Sc3Co20B6 in Fm-3m, neutral boron vacancy (V_B), B-rich chemical potentials
functional: ML-DFT (r2SCAN)
formation energy: 1.89 eV

ScRu3B4 in P63/m, neutral Ru vacancy, Ru-rich
functional: ML-DFT (r2SCAN)
formation energy: 2.82 eV

TbAl7Cr8Co8O32 in Imma, neutral oxygen vacancy (V_O), O-rich chemical potentials
functional: ML-DFT (r2SCAN)
formation energy: 5.35 eV

La2Zn15Al2 in R-3m, neutral zinc vacancy (V_Zn), Zn-rich chemical potentials
functional: ML-DFT (r2SCAN)
formation energy: 0.73 eV